Surrogate-model predictions

θ-Al2O3, substitutional Be on the Al site neighboring substitutional C on the O site (Be_Al–C_O) by ML-estimated HSE06 (remark: shallow levels aren't counted) → (2−/3−) charge transition level above the VBM 5.5 eV